Output of a DFT surrogate for known or invented materials (not first-principles results)

[ML-PBEsol+SOC] HfCo2Ge2 in I4/mmm: resistivity ρ at 300 K = 23.3 μΩ-cm
[ML-DFT (r2SCAN)] Pd3Cd2 in P4/m: resistivity ρ at 300 K = 5.1 μΩ-cm
[ML-DFT (r2SCAN)] Ni5Ir2Zn in P4/mmm: resistivity ρ at 300 K = 16.0 μΩ-cm
[ML-DFT (r2SCAN)] Cr2IrRuC in R-3m: resistivity ρ at 300 K = 22.7 μΩ-cm
[ML-DFT (r2SCAN)] VTm3O4 in C2/m: resistivity ρ at 300 K = 61 μΩ-cm
[ML-DFT (r2SCAN)] NbMo6S8 in R-3: resistivity ρ at 300 K = 226 μΩ-cm
[ML-DFT (r2SCAN)] Ca4AlSi3 in Imm2: resistivity ρ at 300 K = 62 μΩ-cm
[ML-DFT-PBEsol] V4ZnAsN2 in P-6m2: resistivity ρ at 300 K = 69 μΩ-cm
[ML-PBEsol+SOC] ScIn2SnPt2 in I4/mmm: resistivity ρ at 300 K = 21.1 μΩ-cm
[ML-DFT (r2SCAN)] La3Bi2Te3 in P6_3/mcm: resistivity ρ at 300 K = 75 μΩ-cm
[ML-DFT (r2SCAN)] Ti2Ag in I4/mmm: resistivity ρ at 300 K = 21.4 μΩ-cm
[ML-DFT (r2SCAN)] BaSrGa2Si2 in Cmmm: resistivity ρ at 300 K = 69 μΩ-cm
[ML-DFT (r2SCAN)] HfIrCu in P-62m: resistivity ρ at 300 K = 41.0 μΩ-cm
[ML-DFT (r2SCAN)] Dy3ErSc8Rh12 in Pm: resistivity ρ at 300 K = 8.6 μΩ-cm
[ML-PBEsol+SOC] Ag2Na3 in P4/mbm: resistivity ρ at 300 K = 11.8 μΩ-cm
[ML-DFT (r2SCAN)] PtSn3 in Pm-3m: resistivity ρ at 300 K = 22.4 μΩ-cm